Values estimated by a neural network for possibly hypothetical materials (not simulated directly).

ML-r²SCAN+U run on SrInGaO4 [Imma] finished: universal elastic anisotropy (AU) = 2.13
ML-DFT-r2SCAN run on Zn4MoIr3 [I4/mmm] finished: universal elastic anisotropy (AU) = 1.13
ML-r²SCAN+U run on Ni2VO3 [P-3m1] finished: universal elastic anisotropy (AU) = 0.167
ML-r²SCAN+rVV10 run on Lu4PtSe2Zn [P2/m] finished: universal elastic anisotropy (AU) = 0.84
ML-DFT-r2SCAN run on Fe8Pd2Y [C2/m] finished: universal elastic anisotropy (AU) = 1.12
ML-DFT-r2SCAN run on TiWAs4 [Fmmm] finished: universal elastic anisotropy (AU) = 0.250
ML-DFT-r2SCAN run on NaSbP2Se6 [P21] finished: universal elastic anisotropy (AU) = 1.16
ML-DFT-r2SCAN run on Co4TiAu5 [P4/mmm] finished: universal elastic anisotropy (AU) = 1.38